Machine-learning estimates, not calculations

When Fm-3m PbSe(100) on P212121 Ag2SiO3(001) is calculated with estimated r2SCAN+rVV10, the work of separation W_sep is 1.2 J/m².

When RuB2 (100) (Pmmn) grown on CaMg2Sb2 (0001) (P-3m1) is calculated with estimated r2SCAN+rVV10 (remark: this method failed a lab check: work of separation), the work of separation W_sep is 1.7 J/m².

When Si (110) (Fd-3m) grown on BaO2 (001) (I4/mmm) is calculated with estimated r2SCAN+rVV10, the work of separation W_sep is 3.4 J/m².

When Cu (100) (Fm-3m) grown on Fe3Al2Si4 (010) (Cmcm) is calculated with estimated r2SCAN+rVV10, the work of separation W_sep is 3 J/m².

When Pt6Si5 (001) (P21/m) grown on AuSn (10-10) (P63/mmc) is calculated with estimated r2SCAN+rVV10, the work of separation W_sep is 1.8 J/m².

When PdGe (101) (Pnma) grown on Cu2ZnGeTe4 (001) (I-4) is calculated with estimated r2SCAN+rVV10 (remark: this method failed a lab check: work of separation), the work of separation W_sep is 1.4 J/m².

We ran estimated r2SCAN+rVV10 on MgMoO4 (110) (C2/m) grown on HgCdO2 (11-1) (C2/m) and found that its work of separation W_sep is 0.7 J/m².

We ran estimated r2SCAN+rVV10 on Ni3B (001) (Pnma) grown on Ta (100) (Im-3m) and found that its work of separation W_sep is 5.8 J/m².